| Formula | Symmetry | Case | Method | Remark | Result |
|---|---|---|---|---|---|
| hexagonal Sn$_5$Ca$_3$Sr$_2$Ba$_5$ | P$\bar{6}$2m | - | ML-DFT (r2SCAN) | - | B$_0$ 26.6 GPa |
| tetragonal GaZr | I4$_1$/amd | (0 0 1) surface plane | ML-DFT (r2SCAN) | - | E$_{surf}$ 1.71 J m-2 |
| triclinic NbScNi$_2$O$_6$ | P$\bar{1}$ | - | ML-hybrid DFT (HSE06) | - | predicted band gap E$_g$ 4.10 eV |
| Mg | Fm-3m | dilute Ge solute | ML-DFT (r2SCAN) | - | solution energy relative to the elemental solute -0.26 eV |
| orthorhombic SnTiO$_4$ | Pmn2$_1$ | - | ML-hybrid DFT (HSE06) | - | predicted band gap E$_g$ 3.64 eV |
| cubic Na6O5AsBr | P-43m, no. 215 | - | ML-DFT (r2SCAN) | - | m$_e$* 0.44 m_0 |
| amorphous Ga$_4$Si$_{12}$As$_{23}$Se$_{11}$S$_{50}$ | - | - | ML-r²SCAN+D3 | a learned potential made the glass | predicted energy gap excluding band tails 2.12 eV |
| tetragonal Nb$_5$B$_4$Si$_4$ | I4/m | - | ML-DFT (r2SCAN) | - | formation energy per atom -0.64 eV per atom |
| MgF$_2$(101) (rutile type)/Ru(0001) interface | - | - | ML-r²SCAN+rVV10 with HSE06 band edges | - | n-type SBH 3.40 eV |
| amorphous Al$_{0.35}$Si$_{0.28}$B$_{0.19}$Zr$_{0.18}$O$_{0.692}$N$_{0.692}$ | - | - | ML-r²SCAN with HSE06's shift | a learned potential made the glass; this method failed a lab check | predicted Tauc gap 3.82 eV |
| Ti4OS8Cl6 | C2/c | - | ML-r²SCAN+rVV10 | - | m$_e$* 10.8 m_0 |
| cubic Al$_2$Nb$_3$N | P4$_1$32 | - | ML-DFT (r2SCAN) | - | shear modulus 125 GPa |
| CaMg2Al2N4 | Cm | - | ML-hybrid DFT (HSE06) | - | predicted band gap E$_g$ 3.74 eV |
| triclinic W$_4$ScY$_3$N$_{12}$ | P1 | - | ML-DFT (r2SCAN) | - | static ε$_r$ 25.8 |
| InAlAs (75% In)/MgSSe (93.75% Se) interface on a (110) AlSb substrate | - | - | ML-HSE06 with spin–orbit coupling | this method failed a lab check | valence band offset ΔE$_v$ (positive if lower in MgS$_{0.0625}$Se$_{0.9375}$) 1.69 eV |
| In0.3125Al0.6875N/Al0.0625Ga0.9375N on ZnO(10−10) | - | - | ML-HSE06 with spin–orbit coupling | this method failed a lab check | valence band offset ΔE$_v$ (positive if lower in Al$_{0.0625}$Ga$_{0.9375}$N) -0.14 eV |
| Al | Fm-3m | dilute Sb solute | ML-DFT (r2SCAN) | - | solution energy relative to the elemental solute 1.37 eV |
| Be6Al6Zn7Te22 | P-42m | - | ML-DFT (r2SCAN) | - | formation energy per atom -0.53 eV per atom |
| rhombohedral Y$_6$TeO$_{12}$ | R$\bar{3}$ | - | ML-DFT (r2SCAN) | - | electronic contribution to the dielectric constant from r2SCAN 3.87 |
| MgTiO$_3$(0001) (ilmenite type)/Re(0001) interface | - | - | ML-r²SCAN+rVV10 with HSE06 band edges | - | n-type SBH 1.21 eV |
| PbBi2Nb2O9 | Cmc21 | - | ML-DD-r²SCANH with spin-orbit coupling | - | predicted band gap E$_g$ 3.72 eV |
| amorphous Si81B19 oxynitride with 39% N | - | - | ML-r²SCAN+rVV10 | a learned potential made the glass | Young's modulus E 117 GPa |
| Co$_2$FeAl(111)/SnNb$_2$O$_6$(100) interface | - | - | ML-r²SCAN+rVV10 with HSE06 band edges | this method failed a lab check | n-type SBH 0.54 eV |
| trigonal V$_2$TiC$_3$ | P$\bar{3}$m1 | - | ML-DFT (PBEsol) | - | electrical resistivity at 300 K 38.6 μΩ·cm |
| a-ZrO$_2$/CoRe interface | - | - | ML-DFT (r2SCAN) | a learned potential made the glass | unrelaxed W$_{sep}$ 2.60 J m-2 |
| monoclinic ZrBa$_2$TeO$_6$ | C2/m | - | ML-DFT (r2SCAN) | - | shear modulus 61 GPa |
| hexagonal NbC (columbium carbide) | P6$_3$/mmc | (10$\bar{1}$1) surface plane | ML-DFT (r2SCAN) | - | E$_{surf}$ 2.49 J m-2 |
| monoclinic ordered GeSe$_{1.5}$Te$_{0.5}$ | Cm | Te vacancy | ML-r²SCAN+rVV10 with HSE06 band edges | further charges may be stable | (0/-) CTL above the VBM 1.21 eV |
| amorphous Ti$_{63}$B$_{37}$ | - | - | ML-DFT (r2SCAN) | a learned potential made the glass; the modulus is about 15% above a fully relaxed glass's | Young's modulus E 182 GPa |
| hexagonal In$_2$FeLa$_6$ | P$\bar{6}$2m | (20$\bar{2}$1) surface plane | ML-DFT (r2SCAN) | - | work function 2.95 eV |
| monoclinic KBa2SrRhCl6F5 | C2/m, No. 12 | - | ML-DFT (r2SCAN) | - | static ε$_r$ 8.7 |
| orthorhombic RhNi$_3$Co$_2$U$_3$Ba$_3$ | Imma | (0 1 1) surface plane | ML-DFT (r2SCAN) | - | E$_{ad}$ of C using r²SCAN 2.14 eV |